Estimates, from a fitted model

For each compound: ML-estimated energy gap [eV]; ML-estimated Vickers hardness [GPa]
K₄Ge₂Bi₂B₈O₂₁ | 3.72, 5.1
Cu₂Zn₀.₂₆Mg₀.₇₄SnS₄ | 1.55, 2.94
CI₂ | 2.55, 1.13
TeP | 1.15, 1.57
Hg₂GeS₄ | 2.18, 1.47
Li₅ReO₅.₉S₀.₁ | 2.59, 4.90
BaLi3MnN3 | 1.05, 4.76
K₂Ge₂O₅ | 4.96, 3.58
La₀.₉Nd₀.₁OBr | 5.24, 2.77
Sr₂Si₂CaSO₁₀ | 7.20, 4.81
ZrBr₄ | 3.69, 0.73
Pb₀.₃₇Sn₀.₆₃Te | 0.09, 0.415
Fe₂Rb₂Cs₃F₁₁ | 3.82, 1.76
ZnYRbSe₃ | 2.52, 1.72
Cs₂SnI₄.₉₅Br₁.₀₅ | 1.39, 0.65
Ce₂SeO₂ | 2.27, 5.8
W₄Cd₂Nb₂Ti₂O₂₃ | 3.11, 6.0
KBr₀.₉₂Cl₀.₀₈ | 7.13, 0.075
Bi₂ZnK₂S₅ | 1.62, 1.31
Al₂Zr₃Ca₅Rb₆F₃₄ | 8.91, 2.55
Al₂MgSe₄ spinel | 3.28, 3.07
AgLaBaS₂Se | 2.44, 2.17
Co₂MnO₃ | 2.85, 5.1
MgCsBr₃ | 6.54, 0.60
PbZr₀.₈Ge₀.₂O₃ | 3.74, 5.6
TiNaRbS₃ | 1.84, 1.62
Nd₀.₂Gd₁.₈Zr₂O₇ | 4.92, 11.5
BrRb₃S | 3.20, 0.437
Ca4ZrN4 | 2.07, 6.9
MnAl₂N₀.₁₅O₃.₈₅ | 4.90, 10.9
AgNiP2Te6 (P-31c) | 0.55, 1.67
PbSbS₃ | 1.41, 0.77